Estimates for ideal, clean interfaces

- gold(100) grown on holmium monosulfide (100): ML-estimated r2SCAN+rVV10 work of separation 2 J/m2
- AlGaN₂(010) [wurtzite (10-10)] grown on tantalum borate (110): ML-estimated r2SCAN+rVV10 work of separation 1.1 J/m2
- I4/mmm WSi2(001) on F-43m GaSb(110): ML-estimated r2SCAN+rVV10 (remark: this method failed a lab check: work of separation) work of separation 1.5 J/m2
- titanium nitride (100) grown on zirconium carbide (100): ML-estimated r2SCAN+rVV10 work of separation 1.4 J/m2
- LuIr₂(111) grown on tetragonal germanium dioxide (101): ML-estimated r2SCAN+rVV10 (remark: this method failed a lab check: work of separation) work of separation 3.5 J/m2
- Ba₃As₁₄(010) grown on barium magnesium niobate (112̄0): ML-estimated r2SCAN+rVV10 work of separation 0.9 J/m2
- I4/mmm WSi2(001) on I4/mmm Hf3Te2(001): ML-estimated r2SCAN+rVV10 work of separation 0.7 J/m2
- Fm-3m HoAs(100) on Im-3m Fe(110): ML-estimated r2SCAN+rVV10 work of separation 2.2 J/m2
- P63mc CdSe(11-20) on I41/a CaWO4(112): ML-estimated r2SCAN+rVV10 work of separation 0.6 J/m2
- yttrium platinum antimonide (110) grown on copper gallium diselenide (110): ML-estimated r2SCAN+rVV10 work of separation 1.1 J/m2
- copper indium diselenide (110) grown on antimony selenide (100): ML-estimated r2SCAN+rVV10 work of separation 0.3 J/m2
- silicon ditelluride (0001) grown on PbTi₃O₇(001): ML-estimated r2SCAN+rVV10 (remark: this method failed a lab check: work of separation) work of separation 0.4 J/m2
- BaAgSb(0001) grown on bismuth selenide (0001): ML-estimated r2SCAN+rVV10 work of separation 0.5 J/m2
- LaCu₂(0001) grown on scandium chloride (0001): ML-estimated r2SCAN+rVV10 (remark: this method failed a lab check: work of separation) work of separation 0.6 J/m2
- Hf₅Ge₃(0001) grown on YbPd(111): ML-estimated r2SCAN+rVV10 work of separation 3.8 J/m2
- BaNb₄O₆(001) grown on hexagonal molybdenum ditelluride (0001): ML-estimated r2SCAN+rVV10 (remark: this method failed a lab check: work of separation) work of separation 0.7 J/m2
- terbium arsenide (100) grown on SrPd₂(111): ML-estimated r2SCAN+rVV10 work of separation 1.5 J/m2
- Co₂MnSn(110) grown on HgCdTe₂(100) [zincblende (110)]: ML-estimated r2SCAN+rVV10 (remark: this method failed a lab check: work of separation) work of separation 1.3 J/m2
- magnesium oxide (100) grown on lead telluride (110): ML-estimated r2SCAN+rVV10 work of separation 0.4 J/m2
- lanthanum hexaboride (111) grown on PdHg(101): ML-estimated r2SCAN+rVV10 work of separation 1.9 J/m2
- I4/mmm Na4OI2(001) on Fm-3m SrTe(100): ML-estimated r2SCAN+rVV10 work of separation 0.5 J/m2
- TiRe(110) grown on ruthenium(0001): ML-estimated r2SCAN+rVV10 work of separation 5.8 J/m2
- molybdenum monoboride (001) grown on Ni₂In₃(011̄1): ML-estimated r2SCAN+rVV10 work of separation 2.6 J/m2
- titanium(0001)/magnesium silicon nitride (100) interface: ML-estimated r2SCAN+rVV10 (remark: this method failed its lab check) work of separation 3 J/m2